Within ML-r2SCAN, rhombohedral Ti3Re2In (space group #160) is found to have a characteristic Debye temperature Θ of 359 K.